{"formula": "Ge3RhY2", "sg": "No. 69", "xc": "ML-DFT (r2SCAN)", "percentage of solar radiation absorbed by an opaque slab [%]": 49.6}
{"formula": "Bi5Ce3Mg", "sg": "No. 193", "xc": "ML-r2SCAN+rVV10", "percentage of solar radiation absorbed by an opaque slab [%]": 46.4}
{"formula": "Ba2Rh6SiCo", "sg": "C2/m", "xc": "ML-DFT (r2SCAN)", "percentage of solar radiation absorbed by an opaque slab [%]": 39.3}
{"formula": "Al3ZnIn6Hg2Bi3", "sg": "Pma2", "xc": "ML-DFT (r2SCAN)", "percentage of solar radiation absorbed by an opaque slab [%]": 21.9}
{"formula": "Ge4La2RhRu3", "sg": "No. 21", "xc": "ML-DFT (r2SCAN)", "percentage of solar radiation absorbed by an opaque slab [%]": 50.4}
{"formula": "AlLaSc2", "sg": "No. 123", "xc": "ML-DFT (r2SCAN)", "percentage of solar radiation absorbed by an opaque slab [%]": 37.6}
{"formula": "IrLa2Ni", "sg": "No. 38", "xc": "ML-DFT (r2SCAN)", "percentage of solar radiation absorbed by an opaque slab [%]": 41.7}
{"formula": "La8IrAl2", "sg": "C2/m", "xc": "ML-DFT (r2SCAN)", "percentage of solar radiation absorbed by an opaque slab [%]": 36.8}
{"formula": "Ca8In2Ir", "sg": "No. 12", "xc": "ML-DFT (r2SCAN)", "percentage of solar radiation absorbed by an opaque slab [%]": 44.7}
{"formula": "CuGe3Sc2", "sg": "No. 69", "xc": "ML-DFT (r2SCAN)", "percentage of solar radiation absorbed by an opaque slab [%]": 44.0}
{"formula": "BaGaPt", "sg": "No. 198", "xc": "ML-DFT (r2SCAN)", "percentage of solar radiation absorbed by an opaque slab [%]": 52.2}
{"formula": "Ba2BiInO6", "sg": "No. 225", "xc": "ML-DFT (r2SCAN)", "percentage of solar radiation absorbed by an opaque slab [%]": 81.8}
{"formula": "IrNi5Sn4", "sg": "No. 123", "xc": "ML-DFT (r2SCAN)", "percentage of solar radiation absorbed by an opaque slab [%]": 39.7}
{"formula": "In2Pd9Si", "sg": "No. 123", "xc": "ML-DFT (r2SCAN)", "percentage of solar radiation absorbed by an opaque slab [%]": 36.6}
{"formula": "PdPt2Sb4", "sg": "R-3m", "xc": "ML-DFT (r2SCAN)", "percentage of solar radiation absorbed by an opaque slab [%]": 34.8}
{"formula": "Rb(O2)4", "sg": "Pmm2", "xc": "ML-r2SCAN+rVV10", "percentage of solar radiation absorbed by an opaque slab [%]": 81.7}
{"formula": "Te2MgCo3", "sg": "P-62m", "xc": "ML-DFT (r2SCAN)", "percentage of solar radiation absorbed by an opaque slab [%]": 51.3}
{"formula": "ordered Lu3SiTe0.5Se1.5", "sg": "No. 12", "xc": "ML-r2SCAN+rVV10", "percentage of solar radiation absorbed by an opaque slab [%]": 59.9}
{"formula": "Ir5TaTi4", "sg": "No. 123", "xc": "ML-DFT (r2SCAN)", "percentage of solar radiation absorbed by an opaque slab [%]": 42.1}
{"formula": "AgInLaPd", "sg": "No. 119", "xc": "ML-DFT (r2SCAN)", "percentage of solar radiation absorbed by an opaque slab [%]": 39.9}
{"formula": "Bi4Pd", "sg": "No. 12", "xc": "ML-DFT (r2SCAN)", "percentage of solar radiation absorbed by an opaque slab [%]": 33.2}
{"formula": "Ge4Sb3Se", "sg": "No. 65", "xc": "ML-r2SCAN+rVV10", "percentage of solar radiation absorbed by an opaque slab [%]": 28.4}
{"formula": "Ga4Ta3W", "sg": "No. 6", "xc": "ML-DFT (r2SCAN)", "percentage of solar radiation absorbed by an opaque slab [%]": 44.7}
{"formula": "BaGe12Y3", "sg": "No. 123", "xc": "ML-DFT (r2SCAN)", "percentage of solar radiation absorbed by an opaque slab [%]": 23.3}